| compound | symmetry | method | remark | highest-frequency Γ mode without LO–TO splitting [cm^-1] |
|---|---|---|---|---|
| Sr₄Ra₃O₇ | Immm | ML-HSE06 hybrid DFT | without LO-TO splitting | 437 |
| Ag₂SrGeSe₃Te | P1 | ML-r²SCAN+rVV10 | without LO-TO splitting | 278 |